Estimates for ideal, clean interfaces

P6/mmm HfB2(11-20) on Cmcm HfSi2(010); estimated r2SCAN+rVV10; W$_{sep}$: 4.33 J m⁻²
trigonal Ge$_2$As$_2$Te$_5$(0001)/monoclinic XeF$_3$(10-1) junction; estimated r2SCAN+rVV10; W$_{sep}$: 0.78 J m⁻²
MAX-phase Ti$_2$AlN(10-10)/tetragonal FePt(001) junction; estimated r2SCAN+rVV10; W$_{sep}$: 2.96 J m⁻²
orthorhombic Na$_2$PtO$_2$(011)/rhombohedral Ca$_2$Pt$_3$O$_8$(0001) junction; estimated r2SCAN+rVV10; W$_{sep}$: 1.52 J m⁻²
Fd-3m LuIr2(100) on Fd-3m NdPt2(110); estimated r2SCAN+rVV10; W$_{sep}$: 3.82 J m⁻²
orthorhombic Ag₂BaSnSe₄(001) on cubic CsBr(110); estimated r2SCAN+rVV10; W$_{sep}$: 0.24 J m⁻²
B2 YAg(110)/orthorhombic Zr$_3$AlN(021) junction; estimated r2SCAN+rVV10; W$_{sep}$: 2.59 J m⁻²
hexagonal Re(10-10)/hexagonal TaSi$_2$(10-11) junction; estimated r2SCAN+rVV10; W$_{sep}$: 5.06 J m⁻²
cubic HfRu(110)/hexagonal Co(10-11) junction; estimated r2SCAN+rVV10; W$_{sep}$: 4.56 J m⁻²
tetragonal TiSb$_2$(110)/trigonal GeO$_2$(10-10) junction; estimated r2SCAN+rVV10 (remark: this method failed a lab check: work of separation); W$_{sep}$: 2.81 J m⁻²
I4/mcm Hf2Si(101) on R-3m Ti5Al2C3(0001); estimated r2SCAN+rVV10; W$_{sep}$: 3.65 J m⁻²
P63/mmc TaS2(0001) on P63/mmc RhTe(10-10); estimated r2SCAN+rVV10; W$_{sep}$: 0.39 J m⁻²
Ibam Ba2ZnBi2(010) on P3121 GeO2(10-11); estimated r2SCAN+rVV10; W$_{sep}$: 1.32 J m⁻²
hexagonal Mg(0001)/cubic SrF$_2$(111) junction; estimated r2SCAN+rVV10 (remark: this method failed a lab check: work of separation); W$_{sep}$: 0.32 J m⁻²
fcc Co(111)/rhombohedral CrBr$_3$(0001) junction; estimated r2SCAN+rVV10 (remark: this method failed a lab check: work of separation); W$_{sep}$: 0.39 J m⁻²
Ca(001)–C-terminated antiperovskite-type Ti$_3$AlC(111) interface; estimated r2SCAN+rVV10 (remark: this method has passed no lab check, and failed one on pairs that react); W$_{sep}$: 2.32 J m⁻²